A fitted model's guesses for known or invented materials (not calculations).

When sulfur-site antimony in Ba2SnS4 (Ama2) (at the chemical potential limit most favorable to the defect) is calculated with ML-r2SCAN+rVV10 with HSE06 band edges (remark: further charges may be stable), the defect formation energy at mid-gap is 1.99 eV.
We ran an ML model of the study of a defect (r2SCAN+rVV10, against HSE06's band edges, with one trapped carrier's self-interaction removed) on Rb on Zn's site in CdZn2Se3 (Cc) (remark: further charges may be stable) and found that its formation energy of the defect with the Fermi level at mid-gap, under growth conditions that favour it is 2.42 eV.
When yttrium-site magnesium in Y3IrO6 (R-3) (at the chemical potential limit most favorable to the defect) is calculated with ML-r2SCAN with HSE06 band edges (remark: further charges may be stable), the defect formation energy at mid-gap is -0.64 eV.
When oxygen-site nitrogen in La2Ti2SiO9 (C2/m) (at the chemical potential limit most favorable to the defect) is calculated with ML-r2SCAN with HSE06 band edges (remark: further charges may be stable), the defect formation energy at mid-gap is 1.98 eV.
When arsenic-site sulfur in Ga2SbAs (P-4m2) (at the chemical potential limit most favorable to the defect) is calculated with ML-r2SCAN+rVV10 with HSE06 band edges (remark: further charges may be stable), the defect formation energy at mid-gap is 1.05 eV.
We ran ML-r2SCAN with HSE06 band edges on selenium-site fluorine in BiRuSe (P2_1/c) (at the chemical potential limit most favorable to the defect) (remark: further charges may be stable) and found that its defect formation energy at mid-gap is 2.28 eV.
We ran ML-r2SCAN+rVV10 with HSE06 band edges on the zirconium vacancy in ZrSnS3 (Pnma) (at the chemical potential limit most favorable to the defect) (remark: further charges may be stable) and found that its defect formation energy at mid-gap is 2.45 eV.
We ran ML-r2SCAN with HSE06 band edges on silicon-site aluminum in SiZrO4 (Cmmm) (at the chemical potential limit most favorable to the defect) (remark: further charges may be stable) and found that its defect formation energy at mid-gap is -0.51 eV.